Rough figures, taken from calculations and perturbed at random

Calculations on Ag_int(+1) in HfO2 (polar orthorhombic) with approximate r2SCAN yield a migration enthalpy (along [0 0 1]) of 1.09 eV.

With approximate r2SCAN, we obtain for Co(Ti) diffusing via V(Ti) in TiSi2 (C54) (remark: The search reached its limit of time before it had tried every likely hop, so a lower path is likelier than usual) a hopping barrier for long-range diffusion (along [1 -1 0]) of 4.78 eV.

With approximate r2SCAN, we obtain for interstitial Sn atoms, q = 0 in MoS2 [P63/mmc] (bulk 2H, unpaired electrons: 2) (remark: r2SCAN's barrier changed by -0.24 eV from the smaller supercell to the larger, so it may not be converged in the cell's size; In r2SCAN, at the lowest form, 2.0 electrons are in levels that lie above the host's conduction edge or under 0.15 eV below it, so they may be the host's, and the defect may not hold this charge there; In r2SCAN, at the highest saddle, 1.0 electrons are in levels that lie above the host's conduction edge or under 0.15 eV below it, so they may be the host's, and the defect may not hold this charge there; If the spin changes on the way, to 0 unpaired electrons, the barrier in r2SCAN could be as low as 0.82 eV) an energy barrier for diffusion (excluding formation) (within the (0 0 1) plane) of 1.37 eV.

Calculations on interstitial Sb, q = +5 in garnet Y3Al5O12 with approximate r2SCAN (remark: In r2SCAN a form with the displaced host atom further from the guest, or the host further rearranged, lies up to 0.6 eV below the lowest compact form) yield an energy barrier for diffusion (excluding formation) (in all three dimensions) of 2.67 eV.

With approximate r2SCAN, we obtain for B migration by the interstitial mechanism in Ga2O3 [C2/m] (β-phase, charge +3) a kinetic barrier to long-range diffusion (along [0 1 0]) of 1.24 eV.

Calculations on O_i in bcc Mo with approximate r2SCAN yield a migration barrier (in all three dimensions) of 0.25 eV.

Calculations on Ti in interstitial configuration carrying total charge +4 in Hf0.5Zr0.5O2 in hafnia's polar orthorhombic form, with Hf and Zr in alternate (001) planes with approximate r2SCAN (remark: The lowest form's or the saddle's largest moves, in the smaller cell and then in HSE06, add up to over 0.8 Å, so HSE06's value is less sure) yield an energy barrier for diffusion (excluding formation) (along [1 0 0]) of 2.94 eV.

With approximate r2SCAN, we obtain for interstitially diffusing Br with charge +1 in rhombohedral LaAlO3 a migration barrier (in all three dimensions) of 1.99 eV.

Calculations on Cu interstitial carrying total charge +1 in 3C-SiC with approximate r2SCAN yield a migration barrier (in all three dimensions) of 1.61 eV.

Calculations on O-site S with an adjacent O vacancy carrying total charge 0 in monoclinic ZrO2 with approximate HSE06 (remark: In HSE06, in the smaller cell, the end of a hop relaxed to below the form that HSE06's barrier counts from, so that barrier may be too low by about 0.1 eV) yield a migration energy (along [0 1 0]) of 2.94 eV.

Calculations on vacancy-mediated Ca_Cd (V_Cd partner) [-2] in zinc-blende CdTe with approximate HSE06 yield an activation energy for migration (in all three dimensions) of 0.77 eV.

With approximate HSE06, we obtain for migration of interstitial Sb in MgO [Fm-3m] (rock-salt, charge -1) a migration barrier (in all three dimensions) of 0.89 eV.

Calculations on Cr_i with charge +2 in cubic BN (unpaired electrons: 2) with approximate r2SCAN yield a diffusion barrier (in all three dimensions) of 2.2 eV.

With approximate r2SCAN, we obtain for interstitial Hf atoms, q = +2 in ZnTe [F-43m] (zinc-blende) a migration energy (in all three dimensions) of 1.03 eV.

With approximate HSE06, we obtain for Br in interstitial configuration in charge state +1 in Ge (diamond-cubic) a long-range migration barrier (in all three dimensions) of 2.28 eV.

With approximate HSE06, we obtain for diffusing Br interstitials with charge +1 in YF3 (orthorhombic) a rate-limiting migration barrier (along [0 1 0]) of 1.1 eV.

With approximate r2SCAN, we obtain for mobile interstitial Ni carrying total charge +1 in ZnS (zinc-blende, unpaired electrons: 1) (remark: The lowest form's or the saddle's largest moves, in the smaller cell and then in HSE06, add up to over 0.8 Å, so HSE06's value is less sure) a kinetic barrier to long-range diffusion (in all three dimensions) of 0.21 eV.

With approximate HSE06, we obtain for Ti migration by the interstitial mechanism in La2O3 [P-3m1] (hexagonal, charge +4) (remark: The lowest form's or the saddle's largest moves, in the smaller cell and then in HSE06, add up to over 0.8 Å, so HSE06's value is less sure) a migration barrier (within the (0 0 1) plane) of 0.63 eV.

Calculations on Cr migration by the interstitial mechanism in SnO [P4/nmm] (tetragonal, charge 0, unpaired electrons: 2) with approximate r2SCAN (remark: At the lowest form or the saddle a carrier is only weakly bound, and spreads over much of the supercell; If the spin changes on the way, to 4 unpaired electrons, the barrier in r2SCAN in the smaller cell could be as low as 1.52 eV) yield a rate-limiting migration barrier (within the (0 0 1) plane) of 1.89 eV.

Calculations on diffusion of interstitial vanadium in wurtzite ZnO (charge state +3, unpaired electrons: 2) with approximate r²SCAN (remark: In r2SCAN a form with the displaced host atom further from the guest, or the host further rearranged, lies up to 0.3 eV below the lowest compact form) yield a migration barrier (in all three dimensions) of 1.36 eV.

With approximate r2SCAN, we obtain for interstitial Na diffusion in ZrSiO4 [I41/amd] (zircon-type, charge +1) a migration barrier (along [0 0 1]) of 0.18 eV.

Calculations on interstitial Sb diffusion in LiTaO3 [R3c] (rhombohedral, charge +5) with approximate HSE06 yield an activation energy for migration (within the (0 0 1) plane) of 4.1 eV.

With approximate r2SCAN, we obtain for the +3 state of the B interstitial in tetragonal SrTiO3 a migration barrier (in all three dimensions) of 2.06 eV.

Calculations on diffusing Li interstitials in charge state +1 in InP (zinc-blende) with approximate HSE06 yield a migration enthalpy (in all three dimensions) of 0.87 eV.